magnesium nickel lead fluoride Mg8Ni21Pb3F24 [Pmma]
functional: ML-r2SCAN meta-GGA
incompressibility: 92 GPa